1. junction between Ga0.0625In0.9375As and MgSe0.5S0.5, coherently strained to (001)-oriented InP: ML-HSE06 + SOC (remark: this method failed a lab check) hole barrier from the first layer into the second 2.05 eV
2. junction between Ge0.03125Si0.96875 and Ge, coherently strained to (110)-oriented Si0.875Sn0.125: ML-HSE06 + SOC (remark: this method failed a lab check) hole barrier from the first layer into the second -0.75 eV
3. junction between GaSb and Ga0.8125Al0.1875As, coherently strained to (001)-oriented GaAs: ML-HSE06 + SOC (remark: this method failed a lab check) hole barrier from the first layer into the second 1.27 eV
4. junction between In0.25Al0.4375Ga0.3125As0.5P0.5 and Ga0.5625In0.4375P, coherently strained to (001)-oriented GaAs: ML-HSE06 + SOC (remark: this method failed a lab check) hole barrier from the first layer into the second 0.03 eV